Values estimated by a neural network for materials that may not exist

With ML-r²SCAN with HSE06 band edges, we obtain for a V_Zn center in monoclinic SrZn2P2 (strontium zinc phosphide) [C2] (in the growth environment that most promotes this defect) (remark: further charges may be stable) a defect formation energy with E_F halfway between the VBM and CBM of 0.67 eV.